ML-DFT-r2SCAN predicts that Ca2N in contact with In2AsP(001) has an interface energy of -0.99 J/m².
ML-DFT-r2SCAN gives Er5Si3 in contact with H-terminated diamond(111) an interface energy of 0.35 J/m².